Estimates, from a fitted model

For each compound: ML-estimated bandgap [eV]; ML-estimated temperature of fusion [K]; ML-estimated bulk modulus [gigapascals]
Ba0.65Eu0.35ZrO3 | 2.75, 2447, 140
In4Ir7Se6 | 0.93, 1485, 120
Be0.24Zn0.76Se (space group #216) | 3.19, 1643, 71
SeAuF7 | 3.35, 302, 13
ScGd3S6 | 1.71, 1800, 80
AsBAu | 1.02, 1190, 110
Sr0.97Ba0.03O | 5.58, 2623, 90
CeMo2O8 | 2.79, 1211, 49
Sb0.75Ru0.25PbO3 | 1.92, 1344, 78
Ba1.764H2.529I0.9Br0.1 | 3.06, 1092, 26
RbSc0.98Bi0.02O2 | 4.75, 1938, 100
diphosphorus trisulfide (space group #14) | 3.13, 579, 14
SrV2P2O11 (space group Cm) | 2.33, 1251, 80
K2Al2SiS6 (space group #43) | 4.03, 1069, 22
BaHfSiO5 | 6.05, 2170, 100
Cs2Zn6Se6.99S0.01 | 2.76, 1362, 33
Cs3Nb1.95Cr0.05PTe11 | 0.72, 912, 16
HgOBr | 2.39, 598, 31
Y0.6VBi0.4O4 | 2.68, 1598, 120
NaTe4BO10 | 3.78, 963, 40
LiMg0.6Cd0.4Bi | 0.15, 854, 37
CrAgTe2 | 0.04, 1119, 46
GaAs0.4Sb0.6 | 0.72, 1086, 65
Al2MnBr8 | 4.77, 501, 11